Machine-learning estimates, not calculations

monoclinic HfO2, extra N atom between lattice sites paired with Ba substituting for Hf at nearest-neighbour distance by surrogate HSE06 (remark: shallow levels aren't counted) => charge transition level (-1/-3) below the conduction band minimum 2.47 eV